According to ML-r2SCAN, quasi-harmonic to first order, Ho₄Y₈As₂S₆O in P2₁/m has a direction-averaged linear expansion coefficient αL(300 K) computed with the r2SCAN functional of 11 ×10⁻⁶ K⁻¹.
According to ML-HSE, CaHfO in F-43m has an estimated energy band gap of 0.0 eV.
According to ML-r2SCAN+rVV10, Cu3Au(111) on WSi2(001) (molybdenum disilicide structure) (remark: this method failed a lab check) has a reversible work per unit area to separate the interface into two free surfaces of 3.1 J m-2.
At the ML-r²SCAN level, a (112)-oriented surface of RhSc₂La in P4/mmm shows an E_vac − EF of 3.0 eV.
At the ML-r²SCAN level, a (100)-oriented surface of IrSbS in P2₁ (from the bulk band edges) shows an E_vac − E_VBM of 5.5 eV.
According to ML-r²SCAN, Fe₃Nb₄₈Ta₈Zr in P4/mmm has an estimated energy band gap of 0.0 eV.
At the ML-r²SCAN level, the (001) surface of ScY2Ge3 in Cmcm shows a γ_surf of 1.1 J m-2.
According to ML-r²SCAN, Heusler InAg₂Nd (remark: 4f levels left out) has an estimated energy band gap of 0.0 eV.
At the ML-r2SCAN+rVV10 with HSE06 band edges level, monolayer SnS on Sb(0001) (remark: this method failed a lab check) shows a ΦBn of 1.1 eV.
According to ML-r2SCAN+rVV10 with HSE06 band edges, Ccce AuSn4(110) on R-3c InF3(01-12), fit 2 (remark: this method failed a lab check) has a ΦBn of 0.8 eV.
At the ML-r2SCAN+rVV10 level, Cd₁₀Te₈SeS in Cmc2₁ shows an ε(0) of 10.
At the ML-HSE level, Au₆Pd₄Sn₃Lu in R3 shows an estimated energy band gap of 0.0 eV.
At the ML-r2SCAN with HSE06 band edges level, NbGa3 on InP(110) (remark: this method failed a lab check) shows a ΦBn of 0.3 eV.
At the ML-r2SCAN, quasi-harmonic to first order level, ScKHBP₂O₉ in P1̄ shows a direction-averaged linear expansion coefficient αL(300 K) computed with the r2SCAN functional of 11 ×10⁻⁶ K⁻¹.
At the ML model of a dielectric-dependent hybrid + spin-orbit coupling level, the junction between lead titanate and SrHfₓGe₁₋ₓO₃ (x = 0.25) on a (001) AgNbO₃ substrate (remark: this method failed a lab check) shows a conduction-band edge of SrHf₀.₂₅Ge₀.₇₅O₃ above that of PbTiO₃ of 1.0 eV.
According to ML-r2SCAN+rVV10, quasi-harmonic to first order, Sb2CdSiSe4 in Cm has a direction-averaged linear expansion coefficient αL(300 K) computed with the r2SCAN functional of 12 ×10⁻⁶ K⁻¹.
At the ML-r2SCAN+rVV10 level, Ga₂AgCsBr₈ in P3̄ shows an estimated energy band gap of 3.0 eV.
At the ML-HSE06 + spin-orbit coupling level, the junction between ZnₓMg₁₋ₓSe (x = 0.5625) and AlₓGa₁₋ₓAs (x = 0.6875) on a (110) Ge substrate (remark: this method failed a lab check) shows a valence-band edge of Zn₀.₅₆₂₅Mg₀.₄₃₇₅Se above that of Al₀.₆₈₇₅Ga₀.₃₁₂₅As of -1.0 eV.
According to ML-r2SCAN+rVV10, Rb2HfTe3 in I213 has an average electron effective mass of 1.1 m0.
According to ML-r²SCAN, a (010)-oriented surface of Ir₃FeSi₂ in Pbcn has a γ_surf of 2.2 J m-2.
According to ML-r2SCAN+U, VMn₂KAs₂O₁₂ in R3̄c has a modulus of rigidity (G) of 57 GPa.
At the ML-r²SCAN level, an isolated Ag solute atom in Al in P6₃/mmc shows a heat of solution ΔH_sol from the pure element of 0.3 eV.
At the ML-r2SCAN with HSE06 band edges level, vanadium at the iridium position in IrF₃ in R3̄c (remark: further charges may be stable) shows a (-1/0) CTL above the VBM of 2.5 eV.
At the ML-r2SCAN+rVV10 with HSE06 band edges level, Fm-3m Pb(111) on Fm-3m Rb2Te(111) (remark: this method failed a lab check) shows a ΦBn of 0.8 eV.